Properties predicted by machine learning (not first-principles results):

formula  symmetry  method  plasma energy [eV]
FeNTa  P4/nmm  ML-DFT (r2SCAN)  4.37